Predictions of a model fitted to DFT for materials that may not exist (not first-principles results).

At the ML-r2SCAN level, Ca<sub>2</sub>PtRh<sub>3</sub>Sb<sub>4</sub> (P-4m2, No. 115) shows a formation energy from the elements of -0.74 eV atom⁻¹.
At the ML-r2SCAN level, amorphous Fe<sub>66</sub>Ta<sub>25</sub>C<sub>9</sub> (at.%) (remark: a learned potential made the glass) shows a density (d) of 10.81 g/cm^3.
According to ML-r²SCANh, O<sub>3</sub>TiZn (C2/m, No. 12) has an optical dielectric constant of 4.50.
According to ML-r2SCAN, the (111) surface of NdTiCu4 (F-43m) has a γ<sub>surf</sub> of 1.37 J/m2.